Approximate values from a learned model for materials that may not exist:

Task: estimate the ML-r2SCAN and r2SCAN+rVV10 result for KPbBiBr6 in P-31c.
Answer: low-frequency dielectric constant 10

Task: estimate the ML-DFT-r2SCAN result for Na$_{2}$Si$_{2}$Pd$_{3}$Se$_{3}$O$_{5}$ in Pmm2.
Answer: low-frequency dielectric constant 9

Q: What does ML-DFT-r2SCAN give for Li$_{11}$ZrSb$_{5}$ in P$\bar{3}$m1?
A: The low-frequency dielectric constant is 23.

Task: estimate the ML-r2SCAN+rVV10 and HSE06 result for Cs$_{2}$MnS$_{2}$ in Ibam.
Answer: low-frequency dielectric constant 7

Task: estimate the ML-r2SCAN+U and HSE06 result for C$_{9}$H$_{6}$N$_{2}$OS$_{2}$ in P$\bar{1}$.
Answer: low-frequency dielectric constant 4.5

Task: estimate the ML-DFT-r2SCAN result for CsBeCl$_{3}$ in I4$_{1}$md.
Answer: low-frequency dielectric constant 5.1

Q: What does ML-DFT-r2SCAN give for ZnSi$_{2}$O$_{5}$ in P2$_{1}$?
A: The low-frequency dielectric constant is 4.7.

Task: estimate the ML-r2SCAN+U, with HSE06's ε∞ result for TlFe(SO4)2 in Pmn21.
Answer: low-frequency dielectric constant 13